Machine-learning estimates for known or invented materials (not calculations):

[ML-r²SCAN] amorphous (SiO₂)₀.₅₂(MgO)₀.₂₉(SrO)₀.₁₉ (remark: a learned potential made the glass): estimated gap with tail states = 4.3 eV
[ML-r2SCAN+rVV10] cubic CsPbBr₃(110) on top of NiWO₄(120) (remark: this method failed a lab check): work of separation = 0.5 J/m²
[ML-r2SCAN+rVV10] Na₂S(110) on top of GaAs(110) (remark: this method failed a lab check): work of separation = 0.8 J/m²
[ML-r2SCAN and r2SCAN+rVV10] magnesium indium telluride (MgIn₂Te₄) (I4̄2m): electronic permittivity = 7.7
[ML-r2SCAN+rVV10] ordered SrSe₀.₅S₀.₅ (P4̄m2): mean lattice thermal conductivity with one isotope of each element at 300 K by the Boltzmann equation in r2SCAN = 9 W/(m K)
[ML-HSE] lead fluoride sulfate (Pb₂(SO₄)F₂) (C2/c), substitutional N on the O site (remark: further charges may be stable): transition level above valence band (0/-1) = 1.3 eV
[ML-r2SCAN+rVV10] HfTe₂–1L-GeS interface: unrelaxed work of separation = 0.3 J/m²
[ML-r²SCAN] Te₂S₃ (P3₂21): shear modulus = 6 GPa
[ML-GGA-PBEsol] Ta₂Y₂C₃ (C2/m): phonon-limited resistivity at 300 K = 32 μΩ cm
[ML-r²SCAN] Ni₄Hf₃Si₄ (C2/m): estimated band gap = 0.0 eV
[ML-HSE] W₈TaAlSe₃S₁₅ (P3̄m1): estimated band gap = 1.4 eV
[ML-r2SCAN+rVV10 with HSE06 band edges] ZnBa₃Se₄ (P4̄3m), substitutional Br on the Se site (remark: further charges may be stable): transition level above valence band (+1/0) = 2.5 eV
[ML-r²SCAN] Pd4Zn (I4/mmm), (107) surface: work function = 5.0 eV
[ML-r2SCAN+rVV10 with HSE06 band edges] hexagonal CdSe(0001)A/Tb₂O₂Te(102) heterostructure, coincidence cell 2 (remark: 4f levels left out): valence offset (film less substrate) = -0.8 eV
[ML-r²SCAN] gold (Au), dilute V solute: heat of solution from its element = -0.3 eV
[ML-HSE06+SOC] Ga₀.₄₃₇₅In₀.₅₆₂₅As/Cd₀.₅₆₂₅Mg₀.₄₃₇₅S₀.₉₃₇₅Te₀.₀₆₂₅, pseudomorphic on InP(001) (remark: this method failed a lab check): hole barrier from the first layer into the second = 1.3 eV